At the ML-r2SCAN+rVV10 level, Sc2CaSb2 (P4/mbm) shows a resistivity–mean free path product along the best axis of 53 ×10⁻¹⁶ Ω m².
At the ML-r2SCAN level, Ir2CuIn2Ta2Sc (R-3m) shows a resistivity–mean free path product along the best axis of 47 ×10⁻¹⁶ Ω m².
At the ML-r2SCAN level, Rh4Ga9In3Y6Ba (I-4m2) shows a resistivity–mean free path product along the best axis of 19 ×10⁻¹⁶ Ω m².
At the ML-r2SCAN level, Cu8CaSi4 (I4/m) shows a resistivity–mean free path product along the best axis of 14 ×10⁻¹⁶ Ω m².
According to ML-r2SCAN, Fe20V5Si6Ge4 (P-62m) has a resistivity–mean free path product along the best axis of 19 ×10⁻¹⁶ Ω m².
According to ML-r2SCAN, WAuSc4O (Cmcm) has a resistivity–mean free path product along the best axis of 20 ×10⁻¹⁶ Ω m².
At the ML-r2SCAN+rVV10 level, LaGa3Se2 (I4/mmm) shows a resistivity–mean free path product along the best axis of 17 ×10⁻¹⁶ Ω m².
According to ML-r2SCAN, Mn9Rh2Hf (Cm) has a resistivity–mean free path product along the best axis of 23 ×10⁻¹⁶ Ω m².
According to ML-r2SCAN, ordered FeSb0.25As0.75 (P21/m) has a resistivity–mean free path product along the best axis of 23 ×10⁻¹⁶ Ω m².
According to ML-r2SCAN+rVV10, Ca2AlI (R-3m) has a resistivity–mean free path product along the best axis of 47 ×10⁻¹⁶ Ω m².
According to ML-r2SCAN, Ba3SiNi4Ag4Mo2 (Immm) has a resistivity–mean free path product along the best axis of 17 ×10⁻¹⁶ Ω m².
At the ML-r2SCAN level, ScRh2Bi2 (P4/mbm) shows a resistivity–mean free path product along the best axis of 17 ×10⁻¹⁶ Ω m².
At the ML-r2SCAN level, PbIn (P63/mmc) shows a resistivity–mean free path product along the best axis of 8 ×10⁻¹⁶ Ω m².
According to ML-r2SCAN, GaIr2TiPd (I-4m2) has a resistivity–mean free path product along the best axis of 10 ×10⁻¹⁶ Ω m².
According to ML-r2SCAN+rVV10, PdHf3As8 (R-3m) has a resistivity–mean free path product along the best axis of 23 ×10⁻¹⁶ Ω m².
At the ML-r2SCAN level, ordered Hf0.5Ti1.5Au (P21/m) shows a resistivity–mean free path product along the best axis of 21 ×10⁻¹⁶ Ω m².
At the ML-r2SCAN level, AlMgSr (Pnma) shows a resistivity–mean free path product along the best axis of 16 ×10⁻¹⁶ Ω m².
At the ML-r2SCAN level, Cu10HfSc (Pmmm) shows a resistivity–mean free path product along the best axis of 7 ×10⁻¹⁶ Ω m².
At the ML-r2SCAN level, GaInPd2Ba (P4/nmm) shows a resistivity–mean free path product along the best axis of 12 ×10⁻¹⁶ Ω m².
At the ML-r2SCAN level, Ni3ScSi2 (R-3m) shows a resistivity–mean free path product along the best axis of 9 ×10⁻¹⁶ Ω m².
At the ML-r2SCAN level, AlAgCu2Y4 (R-3m) shows a resistivity–mean free path product along the best axis of 16 ×10⁻¹⁶ Ω m².
At the ML-r2SCAN level, Mo4W4V3 (C2/m) shows a resistivity–mean free path product along the best axis of 9 ×10⁻¹⁶ Ω m².
At the ML-r2SCAN level, Sn4AuCo (P4/mmm) shows a resistivity–mean free path product along the best axis of 15 ×10⁻¹⁶ Ω m².
According to ML-r2SCAN, AlNi14Cr (P4/mmm) has a resistivity–mean free path product along the best axis of 10 ×10⁻¹⁶ Ω m².